Output of a DFT surrogate for real and hypothetical materials.

* Zr3NiAl [Cmcm]: ML-r2SCAN meta-GGA smallest principal Drude plasma energy ħω_p 2.2 eV
* monoclinic GaRh11Hf [#12]: ML-r2SCAN meta-GGA smallest principal Drude plasma energy ħω_p 3.2 eV
* tetragonal Pt3Cu6In2ZnSr3 [#129]: ML-r2SCAN meta-GGA smallest principal Drude plasma energy ħω_p 3.4 eV
* orthorhombic Hf4CSb2 [#55]: ML-r2SCAN meta-GGA smallest principal Drude plasma energy ħω_p 2.1 eV
* Sr3Al2ZrO9 [P-3m1]: ML-r2SCAN meta-GGA smallest principal Drude plasma energy ħω_p 1.7 eV
* monoclinic Al3Pd4Mg2 [#12]: ML-r2SCAN meta-GGA smallest principal Drude plasma energy ħω_p 5.5 eV
* tetragonal Rh4TiBa3 [#123]: ML-r2SCAN meta-GGA smallest principal Drude plasma energy ħω_p 2.4 eV
* Hf4ZnAsN2 [P-6m2]: ML-r2SCAN meta-GGA smallest principal Drude plasma energy ħω_p 2.4 eV
* Au6In5B2 [P-62m]: ML-r2SCAN meta-GGA smallest principal Drude plasma energy ħω_p 4.8 eV
* LuCuPb2 [Cmcm]: ML-r2SCAN meta-GGA smallest principal Drude plasma energy ħω_p 3.4 eV
* orthorhombic La4Se3Zn [#25]: ML-r2SCAN meta-GGA smallest principal Drude plasma energy ħω_p 1.8 eV
* monoclinic Zn3Mn2Mg2 [#12]: ML-r2SCAN meta-GGA smallest principal Drude plasma energy ħω_p 3.1 eV